At the ML-HSE06, on the structure from r²SCANh level, rhombohedral Li<sub>3</sub>O<sub>13</sub>Ti<sub>3</sub>UV [R-3, #148] shows a high-frequency dielectric constant (HSE06) of 4.9.

At the ML-r²SCAN level, orthorhombic Al<sub>4</sub>Ca<sub>6</sub>In<sub>5</sub>PdTi<sub>18</sub> [Cmc2<sub>1</sub>, #36] shows an unscreened plasma frequency of 1.3 eV.

According to ML-r²SCAN+rVV10 with HSE06 band edges, Fm-3m Li2S(110) on Fd-3m Ge(110) has a VBO (Li<sub>2</sub>S relative to Ge) of -3.1 eV.

At the ML-HSE level, Mg6AlTlTe2S8 [C2] shows a formation energy of -1.2 eV/atom.

At the ML-r²SCAN+rVV10 level, scandium monogermanide (001) with a tin(101) overlayer (remark: this method failed a lab check) shows a work of separation (WoS) of 1.4 J m⁻².

According to ML-r²SCAN with hybrid band edges, amorphous Ti0.9Rh0.1O1.95 on GaN (remark: a learned potential made the glass; this method failed a lab check) has a conduction-edge offset (barrier for electrons) of 0.6 eV.

According to ML-r²SCAN with HSE06 band edges, a hafnium digermanide/4H-SiC(0001) stack (remark: this method failed a lab check) has an n-SBH of 1.1 eV.

At the ML-r²SCAN level, LaSc3Se6 [C2] (temperature: 300) shows an isotopically pure average lattice thermal conductivity at 300 K (r2SCAN, BTE) of 1.8 W/m·K.

At the ML-r²SCAN level, the orthorhombic Ag<sub>2</sub>GeMnS<sub>4</sub> (110) surface [Pmn2<sub>1</sub>, #31] (from the bulk band edges) shows an ionization potential of 5.6 eV.

According to ML-r²SCAN on a learned potential's paths, V<sub>Co</sub> migration in orthorhombic Co<sub>2</sub>Ge [Pnma, #62] (path: the easiest) has a barrier height for migration of 1.3 eV.

According to ML-r²SCAN+rVV10 with HSE06 band edges, Pnnm CaCl2(100) on C2/m Ga4GeO8(20-1) has a VBO (CaCl<sub>2</sub> relative to Ga<sub>4</sub>GeO<sub>8</sub>) of 0.7 eV.

According to ML-r²SCAN, the tetragonal Hf<sub>2</sub>Mo<sub>5</sub>N<sub>5</sub>V (211) surface [I4/m, #87] has a workfunction of 3.8 eV.

According to ML-r²SCAN, cubic IrMo<sub>24</sub>Si<sub>7</sub> [Im-3, #204] has a rigidity modulus of 137 GPa.

According to ML-r²SCAN+rVV10, a neutral vacancy on the As sublattice (V<sub>As</sub>) in orthorhombic As<sub>4</sub>BaHgSn<sub>2</sub> [Cmcm, #63] (As-rich) has a defect formation energy of 0.7 eV.

According to ML-r²SCAN, orthorhombic La<sub>2</sub>Mo<sub>5</sub>Ti<sub>4</sub> [Fmmm, #69] has a B<sub>0</sub> of 108 GPa.

According to ML-r²SCAN+rVV10, monoclinic AuRbS<sub>2</sub>Sr [P2/c, #13] has a m<sub>h</sub> of 1.6 m_e.

According to ML-r²SCAN with hybrid band edges, amorphous Ba0.9Lu0.1O1.05 on 3C-SiC (remark: a learned potential made the glass; this method failed a lab check) has a conduction-edge offset (barrier for electrons) of 1.6 eV.

At the ML-r²SCAN+rVV10 level, tantalum monoboride (010) with a phosphorus pentoxide (100) overlayer (remark: this method failed a lab check) shows a work of separation (WoS) of 1.1 J m⁻².

According to ML-r²SCAN, orthorhombic GaN<sub>2</sub>Sc [Pna2<sub>1</sub>, #33] has an isotopically pure average lattice thermal conductivity at 300 K (r2SCAN, BTE) of 34 W/m·K.

According to ML-r²SCAN, a neutral vacancy on the Nb sublattice (V<sub>Nb</sub>) in tetragonal CNb [I4<sub>1</sub>md, #109] (Nb-rich) has a defect formation energy of 4.5 eV.

At the ML-r²SCAN+rVV10 with HSE06 band edges level, monolayer hafnium disulfide in contact with nickel disilicide (110) (remark: this method failed a lab check) shows an n-SBH of 0.3 eV.

According to ML-r²SCAN, the orthorhombic Ba<sub>24</sub>O<sub>36</sub>Pb<sub>11</sub>Sc (110) surface [Pmm2, #25] has a surface energy per unit area of 0.5 J m⁻².

According to ML-r²SCAN, Sb in W at 500 K has a free energy of grain boundary segregation of -1.8 eV.

At the ML-r²SCAN level, SiO<sub>2</sub>/HfO<sub>2</sub> (amorphous, oxide dipole layer with Mg/Zr = 50/50) (remark: a learned potential made the glass; this method failed a lab check; the HfO2 is largely crystalline) shows a ΔV<sub>th</sub> of -0.19 V.

At the ML-r²SCAN level, P3N5 [Pnnm] shows a formation energy of -0.4 eV/atom.

At the ML-r²SCAN level, the Ni host with S solute at T = 900 K shows a free energy of grain boundary segregation of -1.2 eV.

According to ML-r²SCAN with HSE06 band edges, Mg on Be's site in Cu2BeSiSe4 [I-42m] (remark: further charges may be stable) has an E(0/1-) - E<sub>VBM</sub> of 1.8 eV.

At the ML-r²SCAN+rVV10 with HSE06 band edges level, titanium ditelluride (0001)/lanthanum oxyfluoride (101) (remark: this method failed a lab check) shows an n-SBH of 4.7 eV.

According to ML-r²SCAN+U, the orthorhombic As<sub>2</sub>O<sub>3</sub> (110) surface [Pna2<sub>1</sub>, #33] (from the bulk band edges) has an ionization potential of 6.2 eV.

At the ML-r²SCAN+U level, rhombohedral GdMnO<sub>6</sub>Te [R3, #146] shows a static dielectric constant ε<sub>0</sub> of 15.

According to ML-r²SCAN, triclinic MoO<sub>8</sub>Pb<sub>2</sub>W [P1, #1] has a formation energy of -2.0 eV/atom.

At the ML model of the study of a defect (r²SCAN, against HSE06's band edges) level, Hf incorporated on the N sublattice (Hf<sub>N</sub>) in hexagonal Al<sub>4</sub>Be<sub>3</sub>N<sub>6</sub> [P6<sub>3</sub>/mmc, #194] (remark: further charges may be stable) shows a defect formation energy E<sub>f</sub> (E<sub>F</sub> at midgap, most favorable chemical potentials) of 5.1 eV.